Predictions of a model fitted to DFT for known or invented materials (not calculations).

Calculations on Y<sub>2</sub>Pt<sub>2</sub>Si<sub>3</sub> (space group Cmcm, No. 63) with ML-r2SCAN yield a plasma energy ħω_p of 2.56 eV.
Calculations on a FeCo(110) contact on Bi<sub>2</sub>Sn<sub>2</sub>O<sub>7</sub>(110) with ML-r2SCAN+rVV10 with HSE06 band edges (remark: this method failed a lab check) yield an n-SBH of 0.91 eV.
With ML-r2SCAN+rVV10 with HSE06 band edges, we obtain for Pmc21 AlInN2(010) [wurtzite (10-10)] on Ia-3 Lu2O3(100) an E<sub>v</sub>(AlInN<sub>2</sub>) - E<sub>v</sub>(Lu<sub>2</sub>O<sub>3</sub>) of 1.22 eV.
With ML-r2SCAN+rVV10 with HSE06 band edges, we obtain for the PbF<sub>2</sub>(111)/BiNbO<sub>4</sub>(010) interface an E<sub>v</sub>(PbF<sub>2</sub>) - E<sub>v</sub>(BiNbO<sub>4</sub>) of -0.98 eV.
With ML-DD-RSH-CAM, we obtain for Zn incorporated on the Ga sublattice (ZnGa) in Mg<sub>2</sub>GaSbN<sub>4</sub> (space group Pmn2<sub>1</sub>, No. 31) (remark: further charges may be stable) a (0/1+) donor level above the valence band of 0.36 eV.
Calculations on CaEu10Ga4Pd2Rh5 (space group Imma) with ML-r2SCAN yield a bulk modulus of 53 GPa.
With ML-r2SCAN+rVV10, we obtain for the (30-31) surface of FeW7Se16 (space group P-6m2) an electron work function of 5.09 eV.
With ML-r2SCAN+rVV10, we obtain for the MoO<sub>3</sub>(100)/WSi<sub>2</sub>(110) interface (remark: this method failed a lab check) a work of separation (WoS) of 1.39 J/m².
With ML-r2SCAN, we obtain for La<sub>13</sub>Co<sub>5</sub>Sb<sub>5</sub> (space group I-4m2, No. 119) a shear modulus G of 23.1 GPa.
Calculations on Hg0.625Cd0.375Se0.125Te0.875/Hg0.3125Cd0.6875Te on Zn0.1875Cd0.8125Te(001) with ML-HSE06 with spin–orbit coupling (remark: this method failed a lab check) yield an E<sub>v</sub>(Hg<sub>0.625</sub>Cd<sub>0.375</sub>Se<sub>0.125</sub>Te<sub>0.875</sub>) - E<sub>v</sub>(Hg<sub>0.3125</sub>Cd<sub>0.6875</sub>Te) of 0.08 eV.
Calculations on Si0.6875Ge0.3125/Si0.84375Ge0.125Sn0.03125 on Ge(110) with ML-HSE06 with spin–orbit coupling (remark: this method failed a lab check) yield an E<sub>v</sub>(Si<sub>0.6875</sub>Ge<sub>0.3125</sub>) - E<sub>v</sub>(Si<sub>0.84375</sub>Ge<sub>0.125</sub>Sn<sub>0.03125</sub>) of 0.06 eV.
Calculations on NdTlI<sub>3</sub> (space group C2/m, No. 12) with ML-r2SCAN+rVV10 yield a lattice contribution to the thermal conductivity at 300 K (directional average, single isotope per element, r2SCAN + BTE) of 0.46 W/(m·K).
Calculations on NaLi<sub>2</sub>NbSi<sub>4</sub>O<sub>12</sub> (space group C2, No. 5) with ML-r2SCAN yield an average electron effective mass of 8.0 m₀.
Calculations on a-Ga<sub>0.13</sub>Ge<sub>0.51</sub>Te<sub>0.2</sub>S<sub>0.16</sub> with ML-r2SCAN (remark: a learned potential made the glass) yield a DC dielectric constant of 21.8.
With ML-r2SCAN, we obtain for CsFeSe (space group P213) a formation energy from the elements of -0.61 eV/atom.
Calculations on a-Sr<sub>0.41</sub>Si<sub>0.36</sub>Mg<sub>0.18</sub>Ti<sub>0.05</sub>O<sub>1.41</sub> with ML-HSE06 (remark: a learned potential made the glass) yield a predicted energy gap including band tails of 5.04 eV.
Calculations on amorphous La54Zr30Ge16 oxide with ML-r2SCAN+rVV10 (remark: a learned potential made the glass) yield a material density of 5.77 g/cc.
With ML-r2SCAN+rVV10, we obtain for a neutral S vacancy (VS) in Nb<sub>12</sub>Tl<sub>2</sub>CrTe<sub>6</sub>S<sub>12</sub> (space group I4mm, No. 107) (S-rich) an E<sub>f</sub> of 3.64 eV.
Calculations on PtAlPaO6 (space group P42nm) with ML-r2SCAN yield an ε(0) of 15.9.
With ML-r2SCAN, we obtain for the interchange of one Zn atom and one Ni atom in CaZn<sub>2</sub>Ni<sub>2</sub> (space group I4/mmm, No. 139) (charge: 0) a formation energy of a close antisite pair of 0.35 eV.
Calculations on NaTl<sub>7</sub>As<sub>7</sub>PSe<sub>24</sub> (space group P2<sub>1</sub>, No. 4) with ML-r2SCAN yield a predicted band gap of 1.33 eV.
Calculations on an O self-interstitial (O<sub>i</sub>) in La<sub>3</sub>InO<sub>6</sub> (space group Cmc2<sub>1</sub>, No. 36) (Δμ at the growth limit of lowest defect ΔH<sub>f</sub>) with ML-r2SCAN with HSE06 band edges (remark: further charges may be stable) yield a formation energy with the Fermi level at midgap of 1.41 eV.
Calculations on Ca(111) on Si2N2O(110) (sinoite structure) with ML-r2SCAN+rVV10 (remark: this method failed a lab check) yield an interfacial cleavage energy of 2.34 J/m².
With ML-r2SCAN, we obtain for Ra<sub>9</sub>Sn<sub>4</sub>O<sub>16</sub>(O<sub>2</sub>) (space group P4/m, No. 83) an average electron effective mass of 0.39 m₀.
With ML-r2SCAN, we obtain for ZnAgF4 (space group I4/mcm) a high-frequency dielectric constant of 3.35.
Calculations on amorphous Si72Sn20Zr8 oxide with ML-r2SCAN+rVV10 (remark: a learned potential made the glass) yield an elastic modulus of 68 GPa.
With ML-r2SCAN, we obtain for the MoNb–HfO<sub>2</sub> interface (remark: a learned potential made the glass; this method failed a lab check) an effective metal work function of 3.78 eV.
Calculations on the (010) surface of PrPdGa2 (space group Cmcm) with ML-r2SCAN yield an electron work function of 2.95 eV.
Calculations on a N-on-Ga antisite defect (NGa) in ordered Ga<sub>0.5</sub>Sc<sub>0.5</sub>N (space group P3m1, No. 156) with ML-DD-RSH-CAM (remark: further charges may be stable) yield a (0/1+) donor level above the valence band of 1.71 eV.
With ML-r2SCAN+rVV10, we obtain for amorphous Hf54W46 oxide (remark: a learned potential made the glass) an E<sub>form</sub> of -2.93 eV/atom.
With ML-r2SCAN, we obtain for the (0001) surface of YPtAs (space group P6<sub>3</sub>/mmc, No. 194) an electron work function of 2.23 eV.
Calculations on amorphous silicon aluminum oxynitride (Al/(Si+Al) = 0.37, N/(N+O) = 0.39) with ML-r2SCAN+rVV10 (remark: a learned potential made the glass) yield a material density of 2.86 g/cc.